Estimated by a model fitted to DFT

Within estimated HSE06, a vacancy–K defect pair (V_{Si}–K_{Si}) in 4H-silicon carbide (P63mc, hexagonal) is found to have an E_bind for K_{Si}^0 + V_{Si}^0 ⇌ (K_{Si}–V_{Si})^0 (positive means attraction) of 3.02 eV. Within ML-predicted HSE06, a Na–Na defect pair (Na_{i}–Na_{Hf}) in polar orthorhombic hafnia (Pca21, orthorhombic) is found to have an E_bind for Na_{Hf}^- + Na_{i}^+ ⇌ (Na_{Hf}–Na_{i})^0 (positive means attraction) of 0.72 eV. Within surrogate HSE06, a Cu–Al defect pair (Cu_{i}–Al_{Ga}) in wurtzite gallium nitride is found to have an E_bind for Al_{Ga}^0 + Cu_{i}^2+ ⇌ (Al_{Ga}–Cu_{i})^2+ (positive means attraction) of 0.02 eV.